{"formula": "KSi2As3", "sg": "P4222", "xc": "ML-DFT (r2SCAN)", "modulus of rigidity [GPa]": 21}
{"formula": "In0.875Al0.125P0.3125Sb0.6875/Al0.875Ga0.125Sb on InAs(110)", "xc": "ML-HSE06 + SOC", "remark": "this method failed a lab check", "CBO (Al0.875Ga0.125Sb relative to In0.875Al0.125P0.3125Sb0.6875) [eV]": 0.6}